* CsScTa₂O₇ (P4/mmm, tetragonal): ML-r2SCAN shifted to the HSE06 gap Δn(λ → ∞) 0.044
* Sm₂CoSbO₆ (P2₁/c, monoclinic): ML-r2SCAN+U constant-volume specific heat (Cv, 298 K) 0.348 kJ/(kg K)
* Mg₃Ni₂In₄ (C2/m, monoclinic): ML-r²SCAN K 62 GPa
* KGaOS (Pmc2₁, orthorhombic): ML-r²SCAN c-axis electron effective mass 0.37 m_e
* Zr2(CN2)N2 (I4/mmm): ML-r2SCAN+SOC bandgap (r2SCAN, SOC included) 1.67 eV
* Ba₃Er₂O₅I₂ (I4/mmm, tetragonal): ML-r²SCAN (remark: 4f levels left out) estimated spin-orbit-corrected direct band-gap energy 3.95 eV
* Ce₃Y₁₀Si₉Ag₃Ru₄ (P6₃/mmc, hexagonal): ML-r²SCAN R(450 nm) 46.5 %
* CaSn2P2 (R-3m): ML-r2SCAN+rVV10 single-crystal elastic constant C12 29 GPa